Surrogate-model predictions for real and hypothetical materials (not calculations):

With ML-DFT-HSE06, we obtain for Ga$_{4}$Tl$_{2}$NaKTe$_{8}$ (space group C2/c) a predicted smallest direct gap of 1.86 eV.
With ML-r²SCAN+rVV10, we obtain for non-crystalline (SnO$_{2}$)$_{0.817}$(GeO$_{2}$)$_{0.136}$(Ga$_{2}$O$_{3}$)$_{0.047}$ (remark: a learned potential made the glass) an average cation CN of 5.65.
With ML-r²SCAN shifted to the HSE06 gap, we obtain for SrAl2Te4 (space group I422) an ideal PCE at 0.5 μm absorber thickness (direct transitions only) of 3.3 %.
Calculations on Ta$_{2}$Sb$_{4}$O$_{11}$ (space group P$\bar{1}$) with ML-r²SCAN + spin-orbit coupling yield a SOC-induced conduction-band spin splitting of 0.0 meV.